Output of a DFT surrogate for known or invented materials.

We ran ML-r²SCAN on the (11-20) surface of CaPd4Zn6 (space group P-6m2) and found that its work function is 4.06 eV.

We ran ML-r²SCAN on a Th$_{2}$C$_{2}$Al(101) slab (space group #15) and found that its work function is 2.93 eV.

We ran ML-r²SCAN on the (001) surface of Pr2Ni8P (space group Amm2) and found that its work function is 3.62 eV.

When a HfNb$_{2}$As$_{2}$Se(0001) slab (space group #187) is calculated with ML-r²SCAN, the work function is 4.99 eV.

We ran ML-r²SCAN on the (100) facet of titanium zirconium oxide (Ti$_{6}$Zr$_{2}$O) (space group #15) and found that its work function is 3.68 eV.

When an intermetallic SrPt$_{2}$Mn$_{2}$(201) slab (space group #129) is calculated with ML-r²SCAN, the work function is 3.39 eV.

When an intermetallic Zr$_{6}$IrGa(110) slab (space group #200) is calculated with ML-PBEsol, the work function is 3.33 eV.

When the (310) facet of nickel gallium oxide (Ni$_{2}$GaO$_{4}$) (space group #227) is calculated with ML-r²SCAN, the work function is 5.60 eV.

We ran ML-r2SCAN+rVV10 on an intermetallic NaPtCu$_{2}$(0001) slab (space group #164) and found that its work function is 2.52 eV.

When the (332) surface of Nb2Si (space group I4/mcm) is calculated with ML-LDA, the work function is 4.47 eV.

We ran ML-r²SCAN on an intermetallic YPt$_{2}$(11$\bar{2}$2) slab (space group #194) and found that its work function is 3.79 eV.

We ran ML-r²SCAN on a HfTa$_{2}$Nb$_{5}$GeC$_{6}$(11$\bar{2}$2) slab (space group #194) and found that its work function is 3.85 eV.